Estimates from a network trained on simulations for possibly hypothetical materials (not simulated directly)

With ML-r2SCAN, we obtain for YPd3/O-terminated diamond(110) an interfacial energy per unit area (γ_int) of 0.03 J m⁻².